Calculated results with some random noise added

Formula & Space group & Case & Theory & Remark & Fermi-level-dependent binding energy at the conduction band's bottom [eV] \\
\hline
HfO2 & Pca21 & F_O-V_Hf pair & approximate HSE06 & F_O–v_Hf(-5) may not be converged; F_O–v_Hf can rearrange into a lower defect; v_Hf(-4) may not be converged; v_Hf can rearrange into a lower defect & 0.98 \\